Estimates for ideal, clean interfaces

ML-estimated r2SCAN+rVV10 predicts that a Pn-3m SiC2N4(100)/Fm-3m sodium bromide (100) stack has a work of separation (WoS) of 0.31 J m⁻².
ML-estimated r2SCAN+rVV10 gives Pnma NiSi(111) on I41md NbAs(001) a work of separation (WoS) of 4.3 J m⁻².
ML-estimated r2SCAN+rVV10 gives R-3m RbLaS2(10-14) on Pn-3m SiC2N4(110) a work of separation (WoS) of 0.43 J m⁻².
ML-estimated r2SCAN+rVV10 predicts that P3121 BaZnO2(10-12) on Fm-3m SnF3(100) has a work of separation (WoS) of 1.53 J m⁻².
ML-estimated r2SCAN+rVV10 predicts that a R32 trinickel diselenide (01-12)/Ama2 Sr2SnS4(010) stack (remark: this method failed a lab check: work of separation) has a work of separation (WoS) of 0.77 J m⁻².
ML-estimated r2SCAN+rVV10 gives a P-3m1 Ba5Ta4O15(0001)/R-3m bismuth telluride (0001) stack a work of separation (WoS) of 0.28 J m⁻².
ML-estimated r2SCAN+rVV10 predicts that Fm-3m TiC(100) on Fm-3m NdS(100) has a work of separation (WoS) of 1.29 J m⁻².
ML-estimated r2SCAN+rVV10 predicts that a P21/c bismuth oxide (010)/Pnnm osmium diantimonide (010) stack has a work of separation (WoS) of 0.29 J m⁻².
ML-estimated r2SCAN+rVV10 gives a F-43m aluminum phosphide (100)/I-42m copper zinc germanium sulfide (110) stack a work of separation (WoS) of 1.07 J m⁻².
ML-estimated r2SCAN+rVV10 predicts that a Fm-3m silver(111)/P63/mmc cobalt(0001) stack has a work of separation (WoS) of 2.64 J m⁻².
ML-estimated r2SCAN+rVV10 gives a R-3m B13C2(01-12)/I4/mmm titanium trialuminide (001) stack a work of separation (WoS) of 4.57 J m⁻².
ML-estimated r2SCAN+rVV10 predicts that an Im-3m chromium(111)/P42/mnm molybdenum dioxide (001) stack has a work of separation (WoS) of 3.26 J m⁻².
ML-estimated r2SCAN+rVV10 gives an I4/mmm Na2HgO2(001)/I4/mmm Na4OI2(001) stack a work of separation (WoS) of 0.29 J m⁻².
ML-estimated r2SCAN+rVV10 predicts that a P4/nmm praseodymium oxychloride (001)/Fm-3m lead telluride (100) stack has a work of separation (WoS) of 0.23 J m⁻².
ML-estimated r2SCAN+rVV10 gives a Fm-3m lanthanum monoselenide (100)/C2/m cobalt monogermanide (100) stack a work of separation (WoS) of 1.93 J m⁻².
ML-estimated r2SCAN+rVV10 predicts that Pd(111) on TiB(210) (FeB structure) (remark: this method has passed no lab check, and failed one on pairs that react) has an interfacial cleavage energy of 4.84 J m⁻².
ML-estimated r2SCAN+rVV10 predicts that a P63/mmc PtSb(10-10)/Cmc21 strontium bismuth tantalate (100) stack (remark: this method failed a lab check: work of separation) has a work of separation (WoS) of 0.44 J m⁻².
ML-estimated r2SCAN+rVV10 gives a Pm-3m Sr3SnO(100)/P-6m2 zirconium monotelluride (10-10) stack a work of separation (WoS) of 1.2 J m⁻².
ML-estimated r2SCAN+rVV10 predicts that a Pm-3m BaNbO3(100)/P4/nmm zirconium silicon selenide (001) stack has a work of separation (WoS) of 1.18 J m⁻².
ML-estimated r2SCAN+rVV10 gives an I4/mcm dicobalt boride (110)/P-6m2 tantalum nitride (10-10) stack a work of separation (WoS) of 3.07 J m⁻².
ML-estimated r2SCAN+rVV10 predicts that a Cmmm Nb5B6(010)/R-3m Ti5Al2C3(0001) stack has a work of separation (WoS) of 4.14 J m⁻².
ML-estimated r2SCAN+rVV10 gives a Fm-3m yttrium phosphide (100)/Pa-3 zinc diselenide (100) stack (remark: this method failed a lab check: work of separation) a work of separation (WoS) of 0.77 J m⁻².
ML-estimated r2SCAN+rVV10 predicts that a Fd-3m ZrW2(110)/I-42m V3S(100) stack has a work of separation (WoS) of 4.75 J m⁻².
ML-estimated r2SCAN+rVV10 gives a Fm-3m magnesium germanide (110)/F-43m SiGe(110) stack a work of separation (WoS) of 1.68 J m⁻².